Values estimated by a neural network for materials that may not exist (not first-principles results).

[ML-DFT (r2SCAN)] a-SiO₂/a-HfO₂ (oxide layer: 75% Al + 25% Ge) (remark: a learned potential made the glass; this method failed a lab check; the HfO2 is largely crystalline): ΔVth = 0.176 V
[ML-DFT (r2SCAN)] amorphous SiO2/HfO2 with an oxide layer of 50% Nb and 50% P (remark: a learned potential made the glass; this method failed a lab check; the HfO2 is largely crystalline): ΔVth = -0.383 V
[ML-DFT (r2SCAN)] amorphous SiO2/HfO2 with an oxide layer of 75% Y and 25% In (remark: a learned potential made the glass; this method failed a lab check; the HfO2 is largely crystalline): ΔVth = -0.330 V
[ML-DFT (r2SCAN)] amorphous SiO2/HfO2 with an oxide layer of 75% Ga and 25% Nb (remark: a learned potential made the glass; this method failed a lab check; the HfO2 is largely crystalline): ΔVth = 0.091 V
[ML-DFT (r2SCAN)] stack with B oxide between amorphous SiO₂ and amorphous HfO₂ at a coverage of 10.9×10¹⁴ cations/cm² (remark: a learned potential made the glass; this method failed a lab check; the HfO2 is largely crystalline): ΔVth = -0.140 V
[ML-DFT (r2SCAN)] a-SiO₂/a-HfO₂ (oxide layer: 75% La + 25% Th) (remark: a learned potential made the glass; this method failed a lab check; the HfO2 is largely crystalline): ΔVth = -0.577 V
[ML-DFT (r2SCAN)] stack with Nb oxide between amorphous SiO₂ and amorphous HfO₂ at a coverage of 3.6×10¹⁴ cations/cm² (remark: a learned potential made the glass; this method failed a lab check; the HfO2 is largely crystalline): ΔVth = -0.238 V
[ML-DFT (r2SCAN)] amorphous SiO2/HfO2 with an oxide layer of 75% Sc and 25% Ge (remark: a learned potential made the glass; this method failed a lab check; the HfO2 is largely crystalline): ΔVth = -0.119 V